Estimated by a model fitted to DFT

Task: estimate the estimated r²SCAN+rVV10 result for MgCl2(0001) covered by AgScO2(11-20).
Answer: interfacial work of separation 0.31 J m-2